Machine-learning estimates, not calculations

compound  functional  remark  result
Pa-3 PdAs2(110)/Fm-3m YSe(100)  estimated r2SCAN+rVV10  -  work of separation per unit area 1.6 J/m²
Fd-3m TiW(100) [bcc (100)]/Fm-3m Li2Te(110)  estimated r2SCAN+rVV10  this method failed a lab check: work of separation  work of separation per unit area 1.1 J/m²
Fd-3m LiZn(111) on Fm-3m K2PtCl6(111)  estimated r2SCAN+rVV10  this method failed a lab check: work of separation  work of separation per unit area 1.3 J/m²
Pnma YAlO3(100)/Pnma GeS(001)  estimated r2SCAN+rVV10  -  work of separation per unit area 0.6 J/m²
P63/mmc Dy(10-10)/I41md NbAs(001)  estimated r2SCAN+rVV10  -  work of separation per unit area 3.5 J/m²
Pnnm PtGe2(010)/Fddd TiGe2(111)  estimated r2SCAN+rVV10  -  work of separation per unit area 1.7 J/m²
Fm-3m TiN(100)/Pm-3m Ti3AlC(100)  estimated r2SCAN+rVV10  -  work of separation per unit area 4.4 J/m²
P6/mmm ZrB2(10-11)/I4/mmm Ba2PbO4(112)  estimated r2SCAN+rVV10  this method failed a lab check: work of separation  work of separation per unit area 2.9 J/m²
Pm-3m NdCd(110)/P42/mnm SnO2(100)  estimated r2SCAN+rVV10  this method failed a lab check: work of separation  work of separation per unit area 3.5 J/m²
RuAl(110) on Ta-ended TaN(0001) (tungsten carbide structure)  estimated r2SCAN+rVV10  this method has passed no lab check, and failed one on pairs that react  interface separation energy 5.6 J/m²
P63/mmc Re(10-10)/P21/c Pt5Se4(001)  estimated r2SCAN+rVV10  -  work of separation per unit area 2.7 J/m²
Fm-3m ThP(100) on C2/c V2Se9(110)  estimated r2SCAN+rVV10  this method failed a lab check: work of separation  work of separation per unit area 1.5 J/m²
Sb(0001)/lithiophosphate-structured Li3PO4(010) interface  estimated r2SCAN+rVV10  this method failed a lab check: a work of adhesion's change between two substrates  interface separation energy 0.3 J/m²
Pm-3m HoMg(100)/Fm-3m Al(100)  estimated r2SCAN+rVV10  -  work of separation per unit area 2.4 J/m²
Pm-3m HoHg(111)/Cmc21 MoP2(111)  estimated r2SCAN+rVV10  -  work of separation per unit area 2.7 J/m²
Y(0001) on TiO2(001) (brookite structure)  estimated r2SCAN+rVV10  this method failed a lab check: a work of adhesion's change between two substrates  interface separation energy 2.8 J/m²
Pnma SrNbO3(010)/P4/nmm CaHI(001)  estimated r2SCAN+rVV10  this method failed a lab check: work of separation  work of separation per unit area 0.8 J/m²
Pm-3m ZrRu(111)/Fd-3m Pd13Te3(111)  estimated r2SCAN+rVV10  -  work of separation per unit area 4.5 J/m²
P6/mmm VB2(10-12) on P42/mnm FeGa3(101)  estimated r2SCAN+rVV10  this method failed a lab check: work of separation  work of separation per unit area 4.3 J/m²
P42/nmc HfO2(001)/P4/nmm CaHI(001)  estimated r2SCAN+rVV10  -  work of separation per unit area 0.2 J/m²
Sb(0001)/anti-CdI2-structured Nb2C(01−11) interface  estimated r2SCAN+rVV10  this method has passed no lab check, and failed one on pairs that react  interface separation energy 1.5 J/m²
Hf(0001)/β-NaFeO2-structured LiGaO2(100) interface  estimated r2SCAN+rVV10  this method failed a lab check: a work of adhesion's change between two substrates  interface separation energy 2.7 J/m²
Pbcn CaB2O4(001)/Pnnm InS(010)  estimated r2SCAN+rVV10  -  work of separation per unit area 0.5 J/m²
Cmce Ga(100)/P-3m1 TiS2(0001)  estimated r2SCAN+rVV10  this method failed a lab check: work of separation  work of separation per unit area 0.7 J/m²
Pnma BaCl2(001)/F-43m CdTe(111)A  estimated r2SCAN+rVV10  -  work of separation per unit area 0.5 J/m²
P6/mmm TaB2(10-11)/Im-3m Li(111)  estimated r2SCAN+rVV10  -  work of separation per unit area 2.2 J/m²
Fm-3m Ni(111)/Pm-3n Mo3Si(111)  estimated r2SCAN+rVV10  -  work of separation per unit area 4.3 J/m²
Cmcm TiSi2(021)/I41md NbAs(103)  estimated r2SCAN+rVV10  -  work of separation per unit area 2.9 J/m²
Fd-3m LiZn(100)/P63/mmc Sr(0001)  estimated r2SCAN+rVV10  -  work of separation per unit area 1.1 J/m²
P63/mmc Mg(10-11)/P6/mmm SrAg5(10-10)  estimated r2SCAN+rVV10  -  work of separation per unit area 1.7 J/m²
Pnnm Pd2B(010)/Pm-3m LaMg(110)  estimated r2SCAN+rVV10  -  work of separation per unit area 3 J/m²
P63/mmc Mg(0001) on C2/c SnNb2O6(100)  estimated r2SCAN+rVV10  this method failed a lab check: work of separation  work of separation per unit area 0.9 J/m²